Machine-learning estimates, not calculations

When a TbHg(100) [Pm-3m]/BaCO3(101) [Pnma] stack is calculated with ML-predicted r2SCAN+rVV10 (remark: this method failed a lab check: work of separation), the interface separation energy is 1.11 J/m^2.